Rough figures, taken from calculations and perturbed at random

{"formula": "c-In2O3", "case": "C at the O position neighboring Si at the In position", "xc": "approximate hybrid DFT (HSE06)", "remark": "C_O–Si_In(+3) has rearranged away from the named sites; at or just beyond a band edge in HSE06", "(0/+3) charge transition level above the VBM [eV]": 3.28}
{"formula": "beta-Si3N4", "case": "C at the N position neighboring C at the Si position", "xc": "approximate hybrid DFT (HSE06)", "acceptor ionization energy (-1/0) [eV]": 2.24}
{"formula": "wurtzite GaN", "sg": "P63mc", "case": "Fe at the Ga position neighboring the N self-interstitial", "xc": "approximate hybrid DFT (HSE06)", "(0/+1) charge transition level above the VBM [eV]": 1.07}
{"formula": "hexagonal La2O3", "sg": "P-3m1", "case": "Si at the La position neighboring Sr at the La position", "xc": "approximate hybrid DFT (HSE06)", "(-2/0) charge transition level above the VBM [eV]": 5.14}